Surrogate-model predictions

We ran surrogate HSE06 on a P_Hf substitution next to interstitial O in baddeleyite-type HfO2 (remark: shallow levels aren't counted) and found that its thermodynamic charge transition level (+1/-1) from the valence band is 2.05 eV.

We ran ML-HSE06 on Be on In's site next to Nb on In's site in In0.5Ga0.5As, with In and Ga in alternate (001) planes (the real alloy is mostly random) (remark: shallow levels aren't counted) and found that its +1/-1 ionization level above the VBM is 0.53 eV.

When molybdenum migration by the vacancy mechanism in SiC in P63mc (4H, on Si's site, paired with a vacancy of Si, charge +2) is calculated with surrogate HSE06, the migration barrier is 5.67 eV.

When Hf on Be's site next to Na on Be's site in wurtzite BeO is calculated with ML-estimated HSE06, the binding energy (positive if they attract) (Hf_Be(0) + Na_Be(-1) → Hf_Be–Na_Be(-1)) is 0.55 eV.

When substitutional S on the O sublattice beside Be in place of one Zr atom in monoclinic ZrO2 is calculated with ML-predicted HSE06, the binding energy (positive if they attract) (between neutral defects) is 3.96 eV.

We ran estimated HSE06 on Al substituting for Si next to W at a Hf site in hafnon (HfSiO4) (remark: shallow levels aren't counted) and found that its ε(+1/0) referenced to the valence band edge is 3.34 eV.

We ran ML-HSE06 on the Na_i defect and the C_Mo substitutional defect on neighbouring sites in 2H-MoS2 in P63/mmc (remark: shallow levels aren't counted) and found that its position of the 0/-1 level above the VBM is 0.5 eV.

We ran surrogate r2SCAN on interstitial palladium diffusion in BAs in F-43m (zinc-blende, charge 0) and found that its rate-limiting migration barrier is 1.24 eV.

When Sr on the Al site paired with a Al vacancy [-4] in θ-Al2O3 is calculated with ML-estimated r2SCAN, the activation energy for migration is 3.03 eV.

We ran estimated HSE06 on Mn at an interstitial site paired with substitutional N on the Sb site at nearest-neighbour distance in zinc-blende GaSb in F-43m and found that its binding energy for N_Sb(0) + Mn_i(+1) → N_Sb–Mn_i(+1) is 0.5 eV.

When a nearest-neighbor pair of interstitial Cr and a Sn atom occupying an Al site in wurtzite AlN in P63mc is calculated with ML-HSE06 (remark: shallow levels aren't counted), the thermodynamic +3/+2 level above the valence band is 1.21 eV.

We ran ML-HSE06 on interstitial N next to Ca occupying one Ga site in wurtzite GaN in P63mc and found that its energy released by the reaction Ca_Ga(-1) + N_i(0) → Ca_Ga–N_i(-1) is 0.42 eV.

When the Mn_In-Na_In complex in crystalline InGaZnO4, with Ga and Zn ordered in rows is calculated with ML-estimated HSE06, the binding energy (positive if they attract) (Fermi level at the conduction band's bottom) is 0.07 eV.

We ran ML-predicted r2SCAN on the S interstitial, q = -2 in AlAs (zinc-blende) and found that its migration barrier is 1.35 eV.

When Ga on Mg's site next to I on O's site in rock-salt MgO is calculated with ML-HSE06 (remark: shallow levels aren't counted), the charge transition level (0/-2) below the conduction band minimum is 0.13 eV.

When a Cl atom occupying an O site next to interstitial F in C-type Y2O3 is calculated with ML-predicted HSE06, the binding energy when E_F lies at the conduction band's bottom is 0.24 eV.